Estimated by a model fitted to DFT

estimated HSE06 gives a tungsten dopant on a germanium site neighboring a germanium vacancy ($\mathrm{W_{Ge}}$–$\mathrm{V_{Ge}}$) in rutile GeO$_{2}$ (remark: shallow levels aren't counted) a (−/2−) charge transition level above the VBM of 1.53 eV.

ML-estimated HSE06 predicts that Te on O's site next to interstitial N in monoclinic HfO2 (P21/c) (remark: shallow levels aren't counted) has a (+/−) charge transition level above the VBM of 2.84 eV.

estimated HSE06 gives substitutional selenium neighboring sodium in an interstitial position ($\mathrm{Se_{Si}}$–$\mathrm{Na_{i}}$) in diamond cubic Si (Fd$\bar{3}$m) (remark: shallow levels aren't counted) a (+/0) charge transition level above the VBM of 1.06 eV.

ML-HSE06 gives N on S's site next to interstitial Fe in 2H-MoS2 (P63/mmc) (remark: shallow levels aren't counted) a (+/0) charge transition level above the VBM of 1.03 eV.